Estimates, from a fitted model

For each compound: ML-estimated electron work function [eV]; ML-estimated formation enthalpy [eV/atom]
cubic Gd0.97Tb0.03 (#225) | 3.10, -0.08
CdMn3Te4 | 4.68, -0.50
KPd4 | 3.49, -0.02
Rb1.8Cs0.2S | 2.50, -1.3
CrS6C6 | 5.11, 0.24
Rb0.04Na0.96Os1.7As2 | 2.36, -0.22
Cs2TcBr6 | 4.82, -1.4
P63mc Al0.1In0.9As | 4.73, -0.33
trigonal AgBi(FSe3)2 (#163) | 5.47, -0.56
cubic Cd0.03Hg0.97 (#229) | 4.15, -0.03
F | 6.54, -0.22
GaSb0.5P0.5 | 4.87, -0.35
Tb3AsS4F4 | 5.22, -2.8
CuO3Ti | 5.73, -2.3
CaZnSbF | 4.04, -1.9
Mg2N | 3.66, -0.71
YS12 | 4.96, -0.40
TlBi0.46Sb0.54Te2 | 4.76, -0.24
Cu1.8N0.2O | 5.36, -0.46
Ho6LuFe3Pb2 | 3.35, -0.40
NiSi6 | 4.83, -0.10
NiTe2Pd | 4.81, -0.32
Ti2Al4SiC6 | 4.13, -0.44
GdB2 | 3.00, -0.66